Machine-learning estimates for known or invented materials (not calculations)

formula	symmetry	case	theory	surface energy [J/m2]
Cd₂SnSiAs₄	I4̄	(1 0 0) slab	ML-r²SCAN+rVV10	0.8
Mg6Pt5Au	Cmmm	(010) surface	ML-r²SCAN	1.4
Ba2CaCu3F14	C2/c	(20-1) surface	ML-r²SCAN	0.4
thallium borohydride	P4₂/nmc	(1 0 1) slab	ML-r²SCAN	0.1
ScMg₂In₅	I4/mmm	(1 0 7) slab	ML-r²SCAN	0.6
SmNiIn	P-62m	(11-20) surface	ML-r²SCAN	1.2
LiMg₂Br₅	I4/mcm	(1 0 2) slab	ML-r²SCAN+rVV10	0.3
Al2GaFeAs4	I-42m	(100) surface	ML-r²SCAN+rVV10	1.0
Rb24Al7Sb	Imm2	(110) surface	ML-r²SCAN	0.1
Y₂₉GaAgGe₇Au₂₁	R3̄m	(112̄6) slab	ML-r²SCAN	1.2
NpCr2Si2	Immm	(010) surface	ML-r²SCAN	1.8
Sc₂Mn₂Zn₃In₁₀Cu₂	P4mm	(1 0 2) slab	ML-r²SCAN	0.8
Ba₂GaSn₆	Fm3̄m	(1 1 1) slab	ML-r²SCAN	0.4
La₅YAs₆	C2/m	(2 0 1) slab	ML-r²SCAN+rVV10	1.1
Ba₁₂La₁₉Mg₂Cu₁₂Ag₈	P2/m	(1 0 2̄) slab	ML-r²SCAN	0.6
Sn4SbTe2	R-3m	(0001) surface	ML-rev-vdW-DF2	0.2
La₄In₃Sn	Pmm2	(1 1 0) slab	ML-r²SCAN	0.8
Ra3Bi4O12	P4/mmm	(100) surface	ML-r²SCAN	0.7
As₈Ga₂Pt	P4/mmm	(1 0 1) slab	ML-r²SCAN	0.4
dititanium nitride	P4₂/mnm	(2 0 1) slab	ML-PBEsol	2.7
CaTi₂Si₂Te₈	P4̄n2	(0 0 1) slab	ML-r²SCAN+rVV10	0.2
KNaV₂Mo₂O₁₂	Pnma	(0 1 1) slab	ML-r²SCAN	0.3
CdZn₄S₅	P3m1	(112̄0) slab	ML-r²SCAN	0.4
Ta₂Be₆Ni₃N₈	Cmc2₁	(0 1 0) slab	ML-r²SCAN	1.6